Approximate values from a learned model for materials that may not exist (not calculations):

With ML-r2SCAN+rVV10, we obtain for La6GeP2S3 (C2/m) a permittivity at 633 nm (ε2) of 4.

Calculations on RaCa3Bi4S12 (P63/m) with ML-r2SCAN shifted to the HSE06 gap yield an onset of direct absorption at 10 per μm of 2.4 eV.

With ML-r2SCAN, we obtain for V7IrPt2 (P3m1) a resistivity times mean free path along best axis of 15 ×10⁻¹⁶ Ω m².

Calculations on Ag2GaW (R3m) with ML-r2SCAN yield a rms Fermi velocity of 8 ×10⁵ m/s.